Estimated by a model fitted to DFT

With ML-DFT-HSE06, we obtain for Si on N's site next to interstitial vanadium (V, which isn't a vacancy) in wurtzite GaN (space group P63mc) (remark: shallow levels aren't counted) an Ec − ε(1+/0) of 0.56 eV.
Calculations on a Cr_i interstitial beside Si at an O site in α-quartz SiO2 with ML-predicted HSE06 (remark: shallow levels aren't counted) yield a -1/-2 thermodynamic level below the CBM of 0.66 eV.
With ML-HSE06, we obtain for the N interstitial with the Li_Al substitutional defect as its nearest neighbour in sapphire (Al2O3) (remark: shallow levels aren't counted) a transition level below conduction band (+3/+2) of 7.73 eV.
With ML-predicted HSE06, we obtain for the first-neighbour pair formed by an interstitial Ni atom and substitutional Be on the Sn site in rutile SnO2 (remark: shallow levels aren't counted) a transition level below conduction band (+2/+1) of 2.35 eV.
Calculations on a complex of calcium replacing a magnesium atom and a niobium atom occupying a magnesium site in MgO (space group Fm-3m) with ML-predicted HSE06 (remark: shallow levels aren't counted) yield a transition level below conduction band (+2/+1) of 2.88 eV.
With ML-predicted HSE06, we obtain for N on O's site next to W on Ti's site in anatase TiO2 (remark: shallow levels aren't counted) a transition level below conduction band (+1/0) of 0.16 eV.
Calculations on arsenic replacing a germanium atom paired with a P_Ge substitution in argutite (GeO2) with surrogate HSE06 (remark: shallow levels aren't counted) yield a CBM-referenced depth of ε(+2/0) of 0.68 eV.
Calculations on Be at a Ga site paired with an extra, interstitial Cu atom in β-Ga2O3 with ML-predicted HSE06 (remark: shallow levels aren't counted) yield a ε(+2/+1) measured down from the conduction band edge of 3.7 eV.
Calculations on Zn substituting for Si adjacent to substitutional Be on the Si site in 4H-SiC with estimated HSE06 (remark: shallow levels aren't counted) yield a transition level below conduction band (-1/-2) of 2.27 eV.
With ML-predicted HSE06, we obtain for Cr at an interstitial site as a nearest neighbour of a single In atom replacing Zn in wurtzite ZnO (space group P63mc) (remark: shallow levels aren't counted) a E_C − ε(+4/+3) of 2.44 eV.
With ML-predicted HSE06, we obtain for Na on Y's site next to Si on Y's site in cubic Y2O3 (space group Ia-3) (remark: shallow levels aren't counted) a charge transition level (+1/0) below the conduction band minimum of 4.59 eV.
With ML-estimated HSE06, we obtain for Ca on W's site next to Cl on Se's site in bulk 2H-WSe2 (remark: shallow levels aren't counted) an energy of the 0/-1 transition below the conduction band bottom of 1.08 eV.
Calculations on substitutional Mo on the Hf site immediately neighbouring the Lu-on-Hf substitution in monoclinic HfO2 with ML-predicted HSE06 (remark: shallow levels aren't counted) yield a +1/0 thermodynamic level below the CBM of 2.87 eV.